Machine-learning estimates, not calculations

P4₂/n Hf₃Ge(100)/I4/mcm Ir₃Si(001) by estimated r²SCAN+rVV10 -> work of separation 5.4 J/m²
Fm-3m ZrB12(111) on P6/mmm AlB2(0001) by estimated r²SCAN+rVV10 -> work of separation 4.9 J/m²
Fm3̄m HoS(100)/Fm3̄m YH₂(111) by estimated r²SCAN+rVV10 -> work of separation 0.9 J/m²
P4/mmm TiAl(101)/P6/mmm TiB₂(101̄1) by estimated r²SCAN+rVV10 -> work of separation 3.8 J/m²
I4/mcm Ta₂B(101)/P3̄m1 Mg₃Nb₆O₁₁(101̄0) by estimated r²SCAN+rVV10 (remark: this method failed a lab check: work of separation) -> work of separation 3.4 J/m²
P63/m Sr3GaN3(10-11) on P42/nmc HfO2(101) by estimated r²SCAN+rVV10 -> work of separation 1.1 J/m²
R3̄m PtCoO₂(011̄2)/Pbca PdSe₂(001) by estimated r²SCAN+rVV10 (remark: this method failed a lab check: work of separation) -> work of separation 1 J/m²
C2/m Ta₂Te₃(201̄)/I4/m Ti₅Se₄(110) by estimated r²SCAN+rVV10 -> work of separation 0.6 J/m²
Cu3Au(111) on B-ended YB2(0001) (aluminium diboride structure) by estimated r²SCAN+rVV10 (remark: this method has passed no lab check, and failed one on pairs that react) -> work of separation 3.9 J/m²
P6₃/mmc Os(101̄0)/Ccce AuSn₄(001) by estimated r²SCAN+rVV10 -> work of separation 2.9 J/m²
Fm-3m VN(100) on Fd-3m NdPt2(100) by estimated r²SCAN+rVV10 -> work of separation 2.1 J/m²
Pbcn MgNb₂O₆(100)/Pna2₁ CdP₂(100) by estimated r²SCAN+rVV10 -> work of separation 1.1 J/m²
Pnma PdGe(101)/R3̄m TlBiS₂(0001) by estimated r²SCAN+rVV10 (remark: this method failed a lab check: work of separation) -> work of separation 0.6 J/m²
P4/mmm MnIr(110)/I4/mmm WSi₂(001) by estimated r²SCAN+rVV10 -> work of separation 4.3 J/m²
film of Ca(111) on TaB(111) (CrB structure) by estimated r²SCAN+rVV10 (remark: this method has passed no lab check, and failed one on pairs that react) -> work of separation 2.4 J/m²
P6₃/mmc Mg(0001)/I4/mcm Ni₂B(211) by estimated r²SCAN+rVV10 -> work of separation 2.9 J/m²
P6₃/mmc Ru(101̄1)/Pna2₁ ZnGeN₂(100) by estimated r²SCAN+rVV10 (remark: this method failed a lab check: work of separation) -> work of separation 2.8 J/m²
Fm3̄m TaC(100)/I4/mmm ZrH₂(101) by estimated r²SCAN+rVV10 -> work of separation 1.9 J/m²
Pnma PdSi(111)/P4₂/mnm SnO₂(100) by estimated r²SCAN+rVV10 (remark: this method failed a lab check: work of separation) -> work of separation 1.9 J/m²
Fm3̄m GeTe(100)/Pnma CaH₂(001) by estimated r²SCAN+rVV10 -> work of separation 0.6 J/m²
Fm-3m Co(100) on Fm-3m LaH2(110) by estimated r²SCAN+rVV10 -> work of separation 1.8 J/m²
Pm3̄m LaCd(100)/P4̄2₁c Pd₄Se(001) by estimated r²SCAN+rVV10 -> work of separation 4.2 J/m²
P6₃/mcm Y₅Si₃(101̄0)/I4/mmm K₂UO₄(001) by estimated r²SCAN+rVV10 (remark: this method failed a lab check: work of separation) -> work of separation 1.1 J/m²
Fm-3m RbF(100) on Pnma NaMgF3(101) by estimated r²SCAN+rVV10 -> work of separation 1.1 J/m²